Estimates from a network trained on simulations for possibly hypothetical materials (not first-principles results):

ML-r2SCAN+rVV10 predicts that PbCa₃Se₂S₂ (C2/c, No. 15) has a shear elastic modulus of 36.4 GPa. ML-DFT-HSE06 gives amorphous As₅₀Se₅₀ (remark: a learned potential made the glass) an estimated band gap excluding tail states of 2.07 eV. ML-r2SCAN+rVV10 gives Cs3NaLi6Cu2O24 (C2) an effective mass of a hole (m*h) of 15.4 m_0. ML-DFT-r2SCAN predicts that Ni₆In₃Ca₄Ge₄P₃ (P6₂22, No. 180) has an unscreened plasma frequency of 2.47 eV.